| Formula | Space group | Case | Functional | Remark | Result |
|---|---|---|---|---|---|
| interface between crystalline Ta₃ReC₄ and a-ZrO₂ | - | - | ML-DFT (r2SCAN) | a learned potential made the glass | unrelaxed W_sep 2.01 J/m^2 |
| amorphous Hf35Al32La23Si10 oxide | - | - | ML-r2SCAN+rVV10 | a learned potential made the glass | ρ 6.24 g/cm3 |
| Ti2ReAl3 | P63/mmc | (21-30) surface | ML-DFT (r2SCAN) | - | surface energy 1.93 J/m^2 |
| Ti₃MgC₄ | Cmmm | neutral titanium vacancy (V_{Ti}), in the titanium-rich limit | ML-DFT (r2SCAN) | - | energy of formation 6.41 eV |
| Mg5BeN4 | Pmmn | (021) surface | ML-DFT (r2SCAN) | - | ionization energy 3.45 eV |
| NiWO₄(120) [P2/c] grown on BaO(100) [Fm3̄m] | - | - | ML-r2SCAN+rVV10 | this method failed a lab check | interfacial work of separation 0.94 J/m^2 |
| Co(0001) on YVO₄(100) | - | - | ML-r2SCAN+rVV10 with HSE06 band edges | - | n-type barrier height 0.44 eV |
| HfSc3TiIn3NiTe10 | Cmm2 | - | ML-hybrid DFT (HSE06) | - | predicted bandgap energy 0.26 eV |